| Compound | Symmetry | Functional | Remark | Predicted energy band gap [eV] |
|---|---|---|---|---|
| Ga7ScNb8O32 | Cm | ML-r2SCANh | - | 4.93 |
| CdLa2S4 | P3, No. 143 | ML-TASK | - | 3.19 |
| Cs2TiTe3 | Pnnm | ML-r2SCAN+rVV10 | - | 0.74 |
| Ge13H6S12 | P-1, No. 2 | ML-r2SCAN+rVV10 | - | 1.76 |
| CaV4AgP5O20 | P2_1/m, No. 11 | ML-r2SCAN+U | - | 0.67 |
| LaIn7Ga5Sn4 | Im-3, No. 204 | ML-r²SCAN | - | 0.00 |
| Sc2Pd9P | P4/mmm | ML-r²SCAN | - | 0.00 |
| Nd3Cd3TeSe8 | Cc, No. 9 | ML-r2SCAN+rVV10 | 4f levels left out | 0.00 |